{"compound": "bilayer VOCl3", "method": "ML-r2SCAN+rVV10", "remark": "this method failed a lab check", "separation work [J/m²]": 0.172}
{"compound": "Ir(111) on top of MoB₂(011̄2)", "method": "ML-r2SCAN+rVV10", "remark": "this method failed a lab check", "work of interfacial separation per unit area [J/m²]": 4.19}